Machine-learning estimates, not calculations

trigonal CaMg₂N₂(101̄1)/cubic MgTe₂(100); ML-predicted r²SCAN+rVV10; W_sep: 0.6 J m⁻²
Pm-3m VIr3(100) on C2/m Pt3Si(10-1); ML-predicted r²SCAN+rVV10; W_sep: 4.7 J m⁻²
trigonal Ti₂O(011̄1)/cubic HoTl(110); ML-predicted r²SCAN+rVV10; W_sep: 2.4 J m⁻²
orthorhombic Y₄C₅(010)/rhombohedral KSmS₂(101̄4); ML-predicted r²SCAN+rVV10 (remark: this method failed a lab check: work of separation); W_sep: 1 J m⁻²
hexagonal Cd(0001)/cubic MgPd(111); ML-predicted r²SCAN+rVV10; W_sep: 2.2 J m⁻²
rhombohedral LiPb(112̄0)/cubic Si(100); ML-predicted r²SCAN+rVV10 (remark: this method failed a lab check: work of separation); W_sep: 1.5 J m⁻²
orthorhombic V₂C(010)/tetragonal Mo₅Si₃(110); ML-predicted r²SCAN+rVV10; W_sep: 5 J m⁻²
hexagonal Ti₂GaN(101̄0)/hexagonal V₂AlC(101̄0); ML-predicted r²SCAN+rVV10; W_sep: 4.5 J m⁻²
rhombohedral Y₂C(0001)/rhombohedral MgPdF₆(0001); ML-predicted r²SCAN+rVV10 (remark: this method failed a lab check: work of separation); W_sep: 7.7 J m⁻²
orthorhombic Nb₂C(011)/orthorhombic Sr₃P₄(110); ML-predicted r²SCAN+rVV10 (remark: this method failed a lab check: work of separation); W_sep: 2.2 J m⁻²
hexagonal TiB₂(101̄1)/tetragonal Mo₂N(100); ML-predicted r²SCAN+rVV10; W_sep: 3.6 J m⁻²
orthorhombic Nb₂B₃(010)/cubic LuPd(100); ML-predicted r²SCAN+rVV10; W_sep: 3.4 J m⁻²
Pnma SrRuO3(100) on Fm-3m NaCl(110); ML-predicted r²SCAN+rVV10 (remark: this method failed a lab check: work of separation); W_sep: 1.1 J m⁻²
cubic Co₂MnGa(111)/rhombohedral Sb₂Te₂Se(0001); ML-predicted r²SCAN+rVV10 (remark: this method failed a lab check: work of separation); W_sep: 1.8 J m⁻²
hexagonal Zr₅Si₃(0001)/rhombohedral Pt₃Te₄(0001); ML-predicted r²SCAN+rVV10; W_sep: 2 J m⁻²
Pm-3m Fe4N(111) on Fm-3m VH2(111); ML-predicted r²SCAN+rVV10; W_sep: 3.8 J m⁻²
Fm-3m HfB12(110) on Fd-3m TiW(110) [bcc (110)]; ML-predicted r²SCAN+rVV10; W_sep: 5.9 J m⁻²
tetragonal IrO₂(110)/cubic TbAs(100); ML-predicted r²SCAN+rVV10; W_sep: 2.7 J m⁻²
tetragonal CuAlTe₂(001)/orthorhombic Ba₂PdF₆(100); ML-predicted r²SCAN+rVV10; W_sep: 1.1 J m⁻²
P63/mmc Sr(10-11) on Fm-3m Ir(100); ML-predicted r²SCAN+rVV10; W_sep: 3.2 J m⁻²
hexagonal Zr(0001)/cubic TbMg(100); ML-predicted r²SCAN+rVV10; W_sep: 2.7 J m⁻²
hexagonal TlInS₂(101̄2)/orthorhombic NaMgF₃(001); ML-predicted r²SCAN+rVV10; W_sep: 0.5 J m⁻²
orthorhombic LaLuO₃(100)/cubic CdS(110); ML-predicted r²SCAN+rVV10; W_sep: 1.2 J m⁻²
P63/mmc Hf(0001) on Pm-3m FeCo(110); ML-predicted r²SCAN+rVV10; W_sep: 4.7 J m⁻²
cubic Co₂MnSn(111)/hexagonal Tc(0001); ML-predicted r²SCAN+rVV10; W_sep: 4.7 J m⁻²
cubic BaF₂(111)/tetragonal BaSrTi₂O₆(110) [perovskite (100)]; ML-predicted r²SCAN+rVV10; W_sep: 1.1 J m⁻²
hexagonal YGa₂(101̄1)/hexagonal Pd₂Si(0001); ML-predicted r²SCAN+rVV10; W_sep: 2.6 J m⁻²
cubic InTe(111)/tetragonal TaO₂(101); ML-predicted r²SCAN+rVV10; W_sep: 1 J m⁻²
P6/mmm YB2(11-20) on Fm-3m Cu(110); ML-predicted r²SCAN+rVV10; W_sep: 3.2 J m⁻²
cubic TaIr₃(110)/orthorhombic ScGe(001); ML-predicted r²SCAN+rVV10; W_sep: 4.5 J m⁻²
P4/mmm FePd(001) on P-4m2 InGaSb2(001) [zincblende (100)]; ML-predicted r²SCAN+rVV10 (remark: this method failed a lab check: work of separation); W_sep: 2.7 J m⁻²
I4/mmm Mn2Au(001) on I4122 CdAs2(110); ML-predicted r²SCAN+rVV10 (remark: this method failed a lab check: work of separation); W_sep: 2.2 J m⁻²